# A fitted model's guesses

ML-r²SCAN+rVV10 with HSE06 band edges run on Mo(110) on NaCl(110) (rock salt structure) finished: Φ_Bn = 1.84 eV
ML-r²SCAN+rVV10 with HSE06 band edges run on Pt(111) on top of SrMoO₄(112) finished: Φ_Bn = 1.92 eV
ML-r²SCAN+rVV10 with HSE06 band edges run on Re(0001) on top of KTaO₃(110) finished: Φ_Bn = -0.20 eV
ML-r²SCAN+rVV10 with HSE06 band edges run on Ag(111) on YTaO4(010) (M′-fergusonite structure) finished: Φ_Bn = 1.19 eV
ML-r²SCAN+rVV10 with HSE06 band edges run on Nb(110) on top of LaOBr(001) finished: Φ_Bn = 1.13 eV
ML-r²SCAN+rVV10 with HSE06 band edges run on Bi(0001) on top of Sr-terminated SrZrO₃(010) finished: Φ_Bn = 3.04 eV
ML-r²SCAN+rVV10 with HSE06 band edges run on Ru(0001) on SrO-ended SrTiO3(001) (cubic perovskite structure) finished: Φ_Bn = 1.31 eV
ML-r²SCAN+rVV10 with HSE06 band edges run on Ni(001) on top of SrF₂(110) finished: Φ_Bn = 3.69 eV
ML-r²SCAN+rVV10 with HSE06 band edges run on Rh(111) on YTaO4(−111) (M′-fergusonite structure) finished: Φ_Bn = 2.27 eV
ML-r²SCAN+rVV10 with HSE06 band edges run on W(110) on top of Ca-terminated CaSnO₃(010) finished: Φ_Bn = 0.04 eV
ML-r²SCAN+rVV10 with HSE06 band edges run on Re(0001) on BeO(11−20) (wurtzite structure) finished: Φ_Bn = 5.18 eV
ML-r²SCAN+rVV10 with HSE06 band edges run on W(110) on top of Sr-terminated SrHfO₃(101) finished: Φ_Bn = 1.63 eV
ML-r²SCAN+rVV10 with HSE06 band edges run on Co(0001) on top of MgGa₂O₄(001) finished: Φ_Bn = 1.63 eV
ML-r²SCAN+rVV10 with HSE06 band edges run on Pb(001) on top of corundum-structured In₂O₃(112̄0) finished: Φ_Bn = -0.63 eV
ML-r²SCAN+rVV10 with HSE06 band edges run on Mo(110) on top of K-terminated KMgF₃(001) finished: Φ_Bn = 5.24 eV
ML-r²SCAN+rVV10 with HSE06 band edges run on Tl(0001) on top of Si₂N₂O(010) finished: Φ_Bn = 4.14 eV
ML-r²SCAN+rVV10 with HSE06 band edges run on Ir(111) on NaTaO3(120) (orthorhombic perovskite structure) finished: Φ_Bn = 0.86 eV
ML-r²SCAN+rVV10 with HSE06 band edges run on Pt3Sn(111) on Sr-ended SrHfO3(010) (orthorhombic perovskite structure) finished: Φ_Bn = 2.96 eV
ML-r²SCAN+rVV10 with HSE06 band edges run on Ag(001) on La2SiO5(−101) (X1 oxyorthosilicate structure) finished: Φ_Bn = 2.81 eV
ML-r²SCAN+rVV10 with HSE06 band edges run on Y(0001) on top of NaCl(110) finished: Φ_Bn = 1.15 eV
ML-r²SCAN+rVV10 with HSE06 band edges run on Sn(100) on In2O3(110) (bixbyite structure) finished: Φ_Bn = -0.28 eV
ML-r²SCAN+rVV10 with HSE06 band edges run on Pt₃Sn(111) on top of LaGaO₃(120) finished: Φ_Bn = 2.89 eV
ML-r²SCAN+rVV10 with HSE06 band edges run on AgMg(110) on top of LaGaO₃(120) finished: Φ_Bn = 1.90 eV
ML-r²SCAN+rVV10 with HSE06 band edges run on Pt(111) on BN(110) (zinc blende structure) finished: Φ_Bn = 3.25 eV